Values estimated by a neural network for real and hypothetical materials (not calculations).

[ML-DFT (r2SCAN)] amorphous Si76Sr21Ti3 oxynitride with 23% N (remark: a learned potential made the glass): ΔE_f = -2.54 eV atom⁻¹
[ML-HSE06 on a learned potential's paths] MgZn7Se8 in P-1, Se migration by the interstitial mechanism, path: the easiest: barrier height for migration = 0.39 eV
[ML-DFT (r2SCAN)] rhombohedral scandium indium telluride Sc2InTe in #166: G = 29.2 GPa
[ML-DFT (PBEsol)] triclinic magnesium copper nickel boride MgCu5Ni8B in #1: incompressibility = 188 GPa
[ML-DFT (r2SCAN)] orthorhombic barium beryllium thorium nitride BaBeTh2N4 in #63: G = 56 GPa
[ML-DFT (r2SCAN)] tetragonal BeGeN2 in #92, (211) face: E_vac − E_VBM = 5.67 eV
[ML-DFT (r2SCAN)] orthorhombic yttrium bismuth tungsten oxide YBiWO6 in #64: electron effective mass = 1.32 m_0
[ML-HSE06 on a learned potential's paths] rhombohedral silver aluminum oxide AgAlO2 in #166, Ag diffusing interstitially, ion charge: 1, path: the easiest: barrier height for migration = 0.16 eV
[ML-DFT (r2SCAN)] orthorhombic strontium indium oxide Sr2In2O5 in #62, at 300 K: isotope-pure lattice thermal conductivity (LTC) = 2.99 W/m-K
[ML-DFT (r2SCAN)] tetragonal barium lanthanum iron oxide BaLa2FeO5 in #127, (110) face, from the bulk band edges: E_vac − E_VBM = 2.49 eV
[ML-DFT (r2SCAN)] glassy PTiOx (P:Ti = 69:31) (remark: a learned potential made the glass): DC dielectric constant = 9.5
[ML-DFT (r2SCAN)] monoclinic LaB3O6 in #5: electron effective mass = 6.3 m_0
[ML-r2SCAN+rVV10] a-Te0.91Sn0.09 (remark: a learned potential made the glass): modulus of elasticity = 20.9 GPa
[ML-DFT (r2SCAN)] orthorhombic francium vanadium selenide FrV5Se8 in #51: estimated band gap E_g = 0.00 eV
[ML-DFT (r2SCAN)] IrLa on amorphous HfSiO4 (remark: a learned potential made the glass; this method failed a lab check): effective metal work function = 3.72 eV
[an ML model of a dielectric-dependent hybrid + SOC] PbGeO3/LaAlO3 interface, coherently strained to (001)-oriented Ba0.5Sr0.5TiO3 (remark: this method failed a lab check): valence-band offset (PbGeO3 minus LaAlO3) = 0.71 eV